Machine-learning estimates, not calculations

Pbcn FeAl3Si2(001) on F-43m ScNiSb(100) by estimated r2SCAN+rVV10 (remark: this method failed a lab check: work of separation) → work per unit area to separate the interface into two free surfaces 2.6 J m-2
4H-CdBr2(0001) covered by orthorhombic copper germanide (001) by estimated r2SCAN+rVV10 (remark: this method failed a lab check: work of separation) → work per unit area to separate the interface into two free surfaces 0.29 J m-2
P-31m Ta2N(0001) on Pm-3m LaCd(111) by estimated r2SCAN+rVV10 → work per unit area to separate the interface into two free surfaces 2.81 J m-2
zinc-blende zinc telluride (100) covered by rhombohedral Ca2AsI(10-14) by estimated r2SCAN+rVV10 → work per unit area to separate the interface into two free surfaces 0.93 J m-2
body-centered tetragonal indium(110) covered by cubic BaMoO3(100) by estimated r2SCAN+rVV10 → work per unit area to separate the interface into two free surfaces 1.07 J m-2
L10 platinum manganese (001) covered by hexagonal Ti2AlC(0001) by estimated r2SCAN+rVV10 → work per unit area to separate the interface into two free surfaces 4.12 J m-2
trigonal lanthanum oxide (01-11) covered by cubic calcium fluoride (111) by estimated r2SCAN+rVV10 → work per unit area to separate the interface into two free surfaces 1.07 J m-2
I4/mmm WSi2(110) on Cmcm VB(010) by estimated r2SCAN+rVV10 → work per unit area to separate the interface into two free surfaces 4.71 J m-2
Pm-3m PrMg(100) on Pm-3m KMgF3(100) by estimated r2SCAN+rVV10 (remark: this method failed a lab check: work of separation) → work per unit area to separate the interface into two free surfaces 1.31 J m-2
orthorhombic zinc monoantimonide (100) covered by tetragonal Zr3Te(100) by estimated r2SCAN+rVV10 (remark: this method failed a lab check: work of separation) → work per unit area to separate the interface into two free surfaces 2.07 J m-2
tetragonal dimolybdenum boride (001) covered by tetragonal NbPd3(001) by estimated r2SCAN+rVV10 → work per unit area to separate the interface into two free surfaces 5.93 J m-2
tetragonal trinickel phosphide (110) covered by cubic yttrium antimonide (100) by estimated r2SCAN+rVV10 → work per unit area to separate the interface into two free surfaces 1.7 J m-2
marcasite-type copper diselenide (001) covered by cubic trimolybdenum silicide (100) by estimated r2SCAN+rVV10 → work per unit area to separate the interface into two free surfaces 3.2 J m-2
rhombohedral potassium bromate (11-20) covered by cubic cesium hexachlorostannate (111) by estimated r2SCAN+rVV10 → work per unit area to separate the interface into two free surfaces 0.26 J m-2
monoclinic zirconium tritelluride (001) covered by fcc gold(100) by estimated r2SCAN+rVV10 → work per unit area to separate the interface into two free surfaces 1.16 J m-2
Pnma NiGe(001) on Pm-3m YbIn(100) by estimated r2SCAN+rVV10 → work per unit area to separate the interface into two free surfaces 2.32 J m-2